Surrogate-model predictions

ML-r²SCAN+rVV10 gives the tetragonal TiGa3(001)/tetragonal PdHg(101) interface a work of separation per unit area of 2.47 J/m2.

ML-r²SCAN+rVV10 gives Zr(0001) on top of Ta2O5(111) (remark: this method failed a lab check: a work of adhesion's change between two substrates) an interface separation energy of 2.64 J/m2.

ML-r²SCAN+rVV10 predicts that I4/mmm VNi3(001) on Fm-3m Rb2TeCl6(100) (remark: this method failed a lab check: work of separation) has a work of separation per unit area of 0.54 J/m2.

ML-r²SCAN+rVV10 predicts that C2/m NbAs2(001) on Pm-3m KZnF3(110) (remark: this method failed a lab check: work of separation) has a work of separation per unit area of 1.13 J/m2.

ML-r²SCAN+rVV10 predicts that P4/mmm MnPd(001) on R-3m Ba2PCl(10-14) (remark: this method failed a lab check: work of separation) has a work of separation per unit area of 1.24 J/m2.

ML-r²SCAN+rVV10 gives Sn(100) on top of LaInO3(010) (remark: this method failed a lab check: a work of adhesion's change between two substrates) an interface separation energy of 1.66 J/m2.

ML-r²SCAN+rVV10 gives the monoclinic ZrTe3(001)/fcc Ag(110) interface a work of separation per unit area of 1.04 J/m2.

ML-r²SCAN+rVV10 gives Fm-3m Co2MnSn(110) on Pm-3m Ni3Si(110) a work of separation per unit area of 4.21 J/m2.

ML-r²SCAN+rVV10 gives CuZn(110) on NaCl(001) (rock salt structure) (remark: this method failed a lab check: a work of adhesion's change between two substrates) an interface separation energy of 0.36 J/m2.

ML-r²SCAN+rVV10 predicts that the fcc Cu(100)/cubic YSb(100) interface has a work of separation per unit area of 1.84 J/m2.

ML-r²SCAN+rVV10 predicts that the fcc Al(100)/cubic YPt3(100) interface has a work of separation per unit area of 5.47 J/m2.

ML-r²SCAN+rVV10 gives the cubic LaMg2(110)/monoclinic Ta2Se3(10-1) interface a work of separation per unit area of 1.47 J/m2.

ML-r²SCAN+rVV10 gives the monoclinic SrBi2O4(100)/orthorhombic Ag2SeO4(011) interface a work of separation per unit area of 0.54 J/m2.

ML-r²SCAN+rVV10 predicts that the chalcopyrite MgGeAs2(001)/triclinic HfZrO4(001) [baddeleyite (001)] interface has a work of separation per unit area of 1.24 J/m2.

ML-r²SCAN+rVV10 predicts that the orthorhombic Hf3AlN(001)/C15 YNi2(111) interface has a work of separation per unit area of 3.09 J/m2.

ML-r²SCAN+rVV10 gives the β′-NbRu(101)/rhombohedral KNdS2(10-11) interface (remark: this method failed a lab check: work of separation) a work of separation per unit area of 1.3 J/m2.

ML-r²SCAN+rVV10 predicts that Pnma NiSi(111) on Fm-3m PbSe(100) (remark: this method failed a lab check: work of separation) has a work of separation per unit area of 1.46 J/m2.

ML-r²SCAN+rVV10 predicts that Pm-3m Ni3Si(100) on Fm-3m K2SnCl6(110) (remark: this method failed a lab check: work of separation) has a work of separation per unit area of 1.29 J/m2.

ML-r²SCAN+rVV10 predicts that F-43m NiMnSb(111) on Fm-3m Pd(100) has a work of separation per unit area of 4.2 J/m2.

ML-r²SCAN+rVV10 predicts that the trigonal TiSe2(0001)/tetragonal Mo3B2(201) interface has a work of separation per unit area of 1.35 J/m2.

ML-r²SCAN+rVV10 gives the cubic Cu3Au(100)/cubic AuZn(111) interface a work of separation per unit area of 2.96 J/m2.

ML-r²SCAN+rVV10 gives the hexagonal Sc5Ge3(10-10)/hexagonal PtSn(10-10) interface a work of separation per unit area of 2.46 J/m2.

ML-r²SCAN+rVV10 gives the tetragonal Sn(100)/tetragonal Pd4S(100) interface a work of separation per unit area of 2.82 J/m2.

ML-r²SCAN+rVV10 predicts that the tetragonal NbAs(001)/bcc Cr(100) interface has a work of separation per unit area of 3.66 J/m2.